Neural-network predictions for known or invented materials:

Calculations on the LaAlO3–LaAl0.75Y0.25O3 heterointerface on La0.5Y0.5Ga0.5Sc0.5O3(001) with an ML model of a dielectric-dependent hybrid + spin-orbit coupling (remark: this method failed a lab check) yield a valence band offset E_v(first layer) − E_v(second layer) of 0.08 eV.

Calculations on the YLuO3–LaScO3 heterointerface on K0.5Ag0.5Ta0.75Sb0.25O3(001) with an ML model of a dielectric-dependent hybrid + spin-orbit coupling (remark: this method failed a lab check) yield a valence band offset E_v(first layer) − E_v(second layer) of 0.37 eV.

Calculations on PbSn0.75Ti0.25O3/Ba0.5Sr0.5TiO3 on CaHfO3(001) with an ML model of a dielectric-dependent hybrid + spin-orbit coupling (remark: this method failed a lab check) yield a valence band offset E_v(first layer) − E_v(second layer) of 0.36 eV.

Calculations on the β-(Al0.75Ga0.25)2O3–β-AlIn0.25Ga0.75O3 heterointerface on β-In0.25Ga1.75O3(010) with an ML model of a dielectric-dependent hybrid + spin-orbit coupling (remark: this method failed a lab check) yield a valence band offset E_v(first layer) − E_v(second layer) of -0.04 eV.